We used a machine-learned model to estimate what the named method would give for every value below; these are not calculations or measurements. Some random noise has been added.

For the neutral-pair binding energy (positive when the pair is more stable than its separate neutral parts) for the Hf interstitial in the first coordination shell of a single H atom replacing O in fluorite CeO2, the ML-predicted HSE06 value is about 1.70 eV.
Within the ML-predicted HSE06 approximation, the binding energy for the nearest-neighbour pair of a single Li atom replacing Si and a single Zn atom replacing Zr in zircon, ZrSiO4 (remark: all defects neutral) takes the value -0.22 eV.
Q: What is the ML-predicted HSE06 association energy (energy released on pairing, with all species neutral) for an adsorbed Au atom and one N atom adsorbed on the sheet on neighbouring sites in monolayer MoSe2? A: about 0.2 eV.
Modelling a pair of adjacent defects in zinc-blende GaP comprising B occupying one Ga site and Ti occupying one Ga site (remark: all defects neutral) with ML-predicted HSE06, one finds that the pairwise binding energy is 0.8 eV.
For a single Ga atom replacing Ti directly beside an interstitial O atom in anatase TiO2, the ML-predicted HSE06 binding energy (cost of moving the two defects far apart, all species neutral) is 0.3 eV.
